Machine-learning estimates for known or invented materials:

compound, method, remark, n-type Schottky barrier [eV]
V(110)/1L SnO junction, ML-r²SCAN+rVV10 with HSE06 band edges, this method failed a lab check, 1.65
Bi(0001)/1L HfS2 junction, ML-r²SCAN+rVV10 with HSE06 band edges, this method failed a lab check, 0.23
monolayer HfS2 on Au(111), ML-r²SCAN+rVV10 with HSE06 band edges, this method failed a lab check, 0.31
Pd(111)/1L α-In2Se3 (octahedral In down) junction, ML-r²SCAN+rVV10 with HSE06 band edges, this method failed a lab check, -0.20